Predictions of a model fitted to DFT for possibly hypothetical materials:

We ran ML-r²SCAN+rVV10 on Sr2SiSe9 (Pmc21, no. 26) (remark: without LO-TO splitting) and found that its top zone-centre optical mode is 416 1/cm. When La3Co6TeP4 (P63/mmc, no. 194) is calculated with ML-r²SCAN+rVV10, the heat of formation is -0.87 eV atom⁻¹. When Mg14NiCdO16 (Pmmm) is calculated with ML-r²SCAN+U, the hole mass is 1.81 mₑ. We ran ML-r²SCAN on Ti5Ta2 (Cccm) and found that its Drude plasma energy ħΩ_p is 3.26 eV. We ran ML-r²SCAN+rVV10 on C7H10Al3FNO12P3 (P-1) and found that its heat of formation is -1.53 eV atom⁻¹. We ran ML-r²SCAN+rVV10 on a-Zn–Ti–B–Mg–O (30.3 at.% Zn, 5.5 at.% Ti, 5.5 at.% B, 4.6 at.% Mg and 54.1 at.% O) (remark: a learned potential made the glass) and found that its formation energy relative to the pure elements is -2.09 eV atom⁻¹. When K4SrU3O12 (Im-3m, no. 229) is calculated with ML-r²SCANh, the static dielectric constant κ is 14.8. When Al0.0625Ga0.9375N/ZnO on ZnO(0001) is calculated with ML-HSE06 with spin–orbit coupling (remark: this method failed a lab check), the valence band offset E_v(first layer) − E_v(second layer) is -0.06 eV.